Estimated by a model fitted to DFT

[surrogate HSE06] 4H-SiC, nearest-neighbor pair of substitutional palladium on the silicon sublattice and gallium replacing a carbon atom: pair binding energy at total charge +1 = 1.68 eV
[estimated HSE06] zinc-blende GaP, oxygen on the phosphorus site next to an extra, interstitial nickel atom: reaction energy gain for O_P(+1) + Ni_i(0) → O_P–Ni_i(+1) = 0.56 eV
[ML-estimated HSE06] C (Fd-3m), complex of substitutional As on the C sublattice and a Zn atom occupying a C site: binding energy (positive if they attract) (As_C(+1) + Zn_C(0) → As_C–Zn_C(+1)) = 1.83 eV
[ML-estimated HSE06] cubic BN, Si on B's site next to interstitial K: binding energy of the complex formed via Si_B(-1) + K_i(+1) → Si_B–K_i(0) = 1.78 eV
[estimated HSE06] monoclinic HfO2, nearest-neighbor pair of a N atom at an interstitial site and Fe replacing a Hf atom: Fermi-level-dependent binding energy at the host's own trapped hole's level = 0.38 eV
[estimated HSE06] β-Si3N4, complex of the C interstitial and the Ge_Si substitutional defect at nearest-neighbour separation: binding energy (positive if they attract) (Fermi level at the valence band's top) = 0.2 eV
[surrogate HSE06] α-Al2O3 (R-3c), Zr occupying one Al site in the first coordination shell of the Br_O substitutional defect: binding energy of the complex formed via Br_O(-1) + Zr_Al(-1) → Br_O–Zr_Al(-2) = 1.29 eV
[estimated HSE06] wurtzite AlN (P63mc), Ca on Al's site next to Lu on Al's site: binding energy associated with Ca_Al(+1) + Lu_Al(0) → Ca_Al–Lu_Al(+1) = 0.05 eV
[ML-HSE06] hexagonal La2O3 (P-3m1), Cl_O substitution next to a Zr atom occupying a La site: binding energy (positive if they attract) (Fermi level at the conduction band's bottom) = 0.75 eV
[ML-estimated HSE06] silicon, Pt substituting for Si immediately neighbouring a single Cu interstitial: binding energy (positive if they attract) (Pt_Si(-1) + Cu_i(0) → Pt_Si–Cu_i(-1)) = 1.05 eV
[ML-predicted HSE06] zircon (ZrSiO4), C on Zr's site next to interstitial O: binding energy associated with C_Zr(0) + O_i(0) → C_Zr–O_i(0) = 1.21 eV
[ML-predicted HSE06] InGaZnO4 (P2/m), B on Zn's site next to Ca on Zn's site, an ordered alloy: complex binding energy, B_Zn(+1) + Ca_Zn(+1) → B_Zn–Ca_Zn(+2) = 0.24 eV